Estimates for ideal, clean interfaces

formula & functional & remark & work of separation [J/m²] \\
\hline
β′-TaRu(110)/hexagonal FeSn(101̄0) interface & ML-estimated r²SCAN+rVV10 & - & 3.19 \\
cubic CoAl(110)/hexagonal NbN(101̄0) interface & ML-estimated r²SCAN+rVV10 & - & 2.65 \\
monoclinic BaBiO₃(111)/spinel ZnRh₂O₄(110) interface & ML-estimated r²SCAN+rVV10 & - & 2.39 \\
Pd(111) on Mg-ended KMgF3(001) (cubic perovskite structure) & ML-estimated r²SCAN+rVV10 & this method failed a lab check: a work of adhesion's change between two substrates & 0.62 \\